Surrogate-model predictions

Ce(001) on NaTaO3(010) (orthorhombic perovskite structure) / ML-estimated r2SCAN+rVV10 (remark: this method failed a lab check: a work of adhesion's change between two substrates) / separation work: 1.13 J/m²
film of Pm-3m Cu3Au(111) on P6_3mc BeO(0001)A / ML-estimated r2SCAN+rVV10 (remark: this method failed a lab check: work of separation) / ideal work of separation (W_sep): 1.86 J/m²
I-43d Bi4Ge3O12(100) on I41/a CaWO4(001) / ML-estimated r2SCAN+rVV10 / ideal work of separation (W_sep): 1.03 J/m²
film of P6_3/mmc Na3Sb(0001) on F-43m CdTe(110) / ML-estimated r2SCAN+rVV10 / ideal work of separation (W_sep): 0.5 J/m²
film of Fm-3m Pt(100) on P-3m1 Pr2O2S(0001) / ML-estimated r2SCAN+rVV10 (remark: this method failed a lab check: work of separation) / ideal work of separation (W_sep): 1.63 J/m²
film of Fd-3m LuRh2(111) on I4_1/amd Sn(101) / ML-estimated r2SCAN+rVV10 / ideal work of separation (W_sep): 2.98 J/m²
film of Pnma GdScO3(001) on P6_3/mmc MoSe2(0001) / ML-estimated r2SCAN+rVV10 / ideal work of separation (W_sep): 0.46 J/m²
film of Pnma BaI2(100) on Pna2_1 ZnGeN2(010) / ML-estimated r2SCAN+rVV10 / ideal work of separation (W_sep): 0.48 J/m²